These calculated values have been blurred a little, so none is exact

approximate HSE06 predicts that Cl on O's site next to Hf on Zr's site in monoclinic ZrO2 (space group P21/c) (remark: Cl_O–Hf_Zr(+3) has rearranged away from the named sites; the host may rearrange around Cl_O–Hf_Zr(+3)) has a ε(+3/+1) − E_V of 0.61 eV.

approximate HSE06 gives a complex of carbon at an oxygen site and sulfur substituting for oxygen in β-Ga2O3 (remark: at or just beyond a band edge in HSE06) a 0/-2 level relative to the VBM of 4.87 eV.